formula	symmetry	theory	remark	estimated energy band gap [eV]
SrNaScTe3	Cmcm	ML-DFT-HSE06	-	1.4
Y6UO12	R-3	ML-DFT-HSE06	-	3.7
Li3Mn3Sn2	C2/m	ML-DFT-HSE06	-	0.0
CaSr3Cu4Sn19	R3	ML-DFT-HSE06	-	0.0
Sr2NiS	Cmcm	ML-DFT-HSE06	-	0.0
Mg20Ge2Si18AsN39	P1	an ML model of an optimally tuned hybrid with spin-orbit coupling	-	4.4
Sb18H14Cl4Sr2O6	P-1	ML-DFT-HSE06	-	1.3
ZrAlTl2PPb2O9	C2/m	ML-DFT-HSE06	-	3.1
Tl2HfBr4Cl2	C2/m	ML-DFT-HSE06	-	4.1
KNaSrHfS4	Cc	ML-DFT-HSE06	-	3.0
DyIn3F6	R3	ML-DFT-HSE06	4f levels left out	3.1
Sn2Ir2Se4S	P-3m1	ML-HSE06+D3	-	0.1
KTi3N4	P63/mmc	ML-DFT-HSE06	-	0.0
BaSb	P-6m2	ML-DFT-HSE06	-	0.4
Cs36CrLi17Bi18	P-1	ML-DFT-HSE06	-	0.7
Ba3Be4Zn2O9	P3	ML-DFT-HSE06	-	4.8